Machine-learning estimates, not calculations

V(110) on HfSi(210) (FeB structure)
functional: ML-r2SCAN+rVV10
remark: this method has passed no lab check, and failed one on pairs that react
work of separation: 4.26 J/m²

Al(110) (Fm-3m) covered by Pd(110) (Fm-3m)
functional: ML-r2SCAN+rVV10
work of separation: 5.77 J/m²

ZrRu(110) (Pm-3m) covered by ZrRh<sub>3</sub>(100) (Pm-3m)
functional: ML-r2SCAN+rVV10
work of separation: 4.59 J/m²

Ge(110) (Fd-3m) covered by YTaO<sub>4</sub>(010) (P2/c)
functional: ML-r2SCAN+rVV10
work of separation: 0.44 J/m²